* Im-3m Na(100) on P42/mnm TaO2(100): ML-r2SCAN+rVV10 (remark: this method failed a lab check) work of separation 0.88 J/m²
* largely disordered Sr₃W gate on amorphous zirconia: ML-r²SCAN (remark: a learned potential made the glass; this method failed a lab check) gate electrode EWF 3.48 eV
* 1L-SnS contacted by niobium diselenide: ML-r2SCAN+rVV10 with HSE06 band edges (remark: this method failed a lab check) electron injection barrier 1.87 eV
* glassy As₃₅Ge₁₃S₃₆Te₁₆: ML-r2SCAN+rVV10 (remark: a learned potential made the glass) modulus of elasticity 18.7 GPa
* LaSI [Pmmn], (021) surface plane: ML-r²SCAN ionisation energy 6.54 eV
* VPd₂ deposited on InGaAs₂(001): ML-r2SCAN with HSE06 band edges (remark: this method failed a lab check) electron injection barrier 0.01 eV
* calcium lanthanum oxide (CaLa₂O₄) [I4̄], (100) surface plane: ML-r²SCAN ionisation energy 4.39 eV
* Nb₇V₈O₃₂As [P1]: ML-r2SCAN+U G 98 GPa
* Cr₁₄U₇Na₁₄TeS₄₄ [C2/c]: ML-r²SCAN (remark: without LO-TO splitting) ω_max(Γ) 371 cm⁻¹
* BaCaO2 [I41/amd]: ML-r²SCAN (remark: without LO-TO splitting) ω_max(Γ) 369 cm⁻¹
* MgTlIO₆ [P312], neutral Tl vacancy, Tl-rich: ML-r2SCAN+U E_f 6.81 eV
* amorphous Zr53Mg24Ta23 oxide: ML-r2SCAN with HSE06's shift (remark: a learned potential made the glass; this method failed a lab check) predicted Tauc gap energy ET 5.02 eV
* a-SiO₂/a-HfO₂ interface with Ta–Pb oxide interlayer (cation ratio 75:25): ML-r²SCAN (remark: a learned potential made the glass; this method failed a lab check; the HfO2 is largely crystalline) ΔVT -0.377 V
* Mg₄P₂O [I4̄2d]: ML-r2SCAN+rVV10 E_f -1.28 eV per atom
* cubic magnesium fluoride (111) covered by rhombohedral NaTmS₂(0001): ML-r2SCAN+rVV10 with HSE06 band edges (remark: 4f levels left out) valence band offset Ev(NaTmS₂) − Ev(MgF₂) 6.38 eV
* Hf2Al4Ag2S11 [P2/m]: ML-r²SCAN high-frequency dielectric constant ε∞ (r2SCAN) 6.29